Estimates, from a fitted model

For each compound: ML-estimated a-axis lattice constant [angstroms]; ML-estimated bulk modulus [gigapascals]; ML-estimated mean atomic volume [Å³]
Na2Fe2P3NO9 (space group P213) 9.33 73 12.00
PrBe3P3 (space group P63/mmc) 3.830 89 15.80
Tb₀.₁Ho₀.₉Co₂Ge₂ (space group I4/mmm) 4.064 127 15.93
O₈RbS₂Sc (space group P3̄m1) 5.404 27.6 15.04
Au₀.₉₂Nb₀.₀₈ (space group Fm3̄m) 7.66 158 16.86
DyF₄K (space group P6̄) 6.83 60 14.73
Pd₀.₉W₀.₁ (space group Fm3̄m) 6.99 207 14.60
SrSbO2Cl (space group I4/mmm) 4.977 48.1 18.98
Y₄InPS₈.₉₅Se₀.₀₅ (space group P4₁2₁2) 10.42 65 21.9
AuCeSi (space group P6₃mc) 4.376 90 22.2
AlAuF₂S₃Sr (space group P6̄2c) 7.12 47.1 19.02
Cs₂SnBr₀.₂Cl₅.₈ (space group Fm3̄m) 10.69 10.1 31.1
Br₁₃Cr₄Rb (space group I4/m) 9.71 15.9 27.9
Ba2Pb2Mg(WO)2 (space group I4/mmm) 4.882 69 22.0
RuSbY (space group I4/mmm) 6.38 114 21.2
O₁₂P₄Pd₃Zn (space group Im3̄) 9.36 64 13.16
Nb₀.₅₁Ta₀.₄₉S₂ (space group R3m) 3.338 57 19.37
AuBaC₂ (space group P6̄m2) 4.605 47.6 23.7
K₀.₈Na₀.₂AlSiO₄ (space group R3̄) 6.91 58 14.15
Rb₁.₃Co₀.₉₃B₀.₇F₆ (space group Fd3̄m) 10.34 35.2 14.72
FeTe₀.₉₄S₀.₀₆ (space group P4/nmm) 3.892 31.1 21.9
CuDyGe (space group P6₃mc) 4.244 93 18.78
NiTe₃ (space group P6₃/mmc) 5.377 55 24.1
CrSi₄ (space group Im3̄m) 5.605 145 13.27